Calculated results with some random noise added

formula & symmetry & case & theory & remark & result \\
\hline
HfZrO$_4$ & Pc, #7 & complex of an O-site vacancy and a F atom occupying an O lattice site (V$_{O}$–F$_{O}$), ordered alloy & approximate DFT-HSE06 & - & (3+/2+) CTL above the VBM 3.75 eV \\
zinc-blende AlAs & F-43m & Be on Al's site next to a vacancy of As & approximate DFT-HSE06 & the host may rearrange around Be_Al–v_As(-2) & (-/2-) CTL above the VBM 1.58 eV \\
alpha-Al$_2$O$_3$ & - & complex of a N atom occupying an O lattice site and a C atom occupying an O lattice site (N$_{O}$–C$_{O}$) & approximate DFT-HSE06 & - & (0/-) CTL above the VBM 4.8 eV \\
monoclinic HfO$_2$ & - & complex of a Sc atom occupying a Hf lattice site and a Nb atom occupying a Hf lattice site (Sc$_{Hf}$–Nb$_{Hf}$) & approximate DFT-HSE06 & - & (0/-) CTL above the VBM 4.09 eV \\
BN & F-43m & C on B's site next to O on N's site & approximate DFT-HSE06 & C_B–O_N(-3) has rearranged away from the named sites; some electrons of C_B–O_N(-3) may be the host's own & (-/3-) CTL above the VBM 5.84 eV \\
β-Ga$_2$O$_3$ & C2/m, #12 & complex of an O-site vacancy and a S atom occupying an O lattice site (V$_{O}$–S$_{O}$) & approximate DFT-HSE06 & S_O–v_O(+6) may not be converged; the host may rearrange around S_O–v_O(+6) & (6+/4+) CTL above the VBM 0.28 eV \\
4H-SiC & P63mc & interstitial F next to interstitial F & approximate DFT-HSE06 & the host may rearrange around F_i–F_i(+2) & (2+/0) CTL above the VBM 0.7 eV \\
wurtzite GaN & P6$_3$mc, #186 & complex of a Ga-site vacancy and a Sn atom occupying a Ga lattice site (V$_{Ga}$–Sn$_{Ga}$) & approximate DFT-HSE06 & - & (0/-) CTL above the VBM 1.78 eV \\
diamond cubic Si & Fd-3m & Bi on Si's site next to interstitial Ni & approximate DFT-HSE06 & - & (+/0) CTL above the VBM 0.67 eV \\
wurtzite AlN & P6$_3$mc, #186 & complex of a Li atom occupying an Al lattice site and a Ge atom occupying an Al lattice site (Li$_{Al}$–Ge$_{Al}$) & approximate DFT-HSE06 & at or just beyond a band edge in HSE06 & (-/3-) CTL above the VBM 5.84 eV \\
zinc-blende GaP & F-43m & vacancy of P next to interstitial H & approximate DFT-HSE06 & v_P–H_i can rearrange into a lower defect & (2+/0) CTL above the VBM 0.7 eV \\
C & Fd$\bar{3}$m, #227 & complex of the H interstitial and a substitutional S impurity (H$_{i}$–S$_{C}$) & approximate DFT-HSE06 & - & (+/0) CTL above the VBM 3.9 eV \\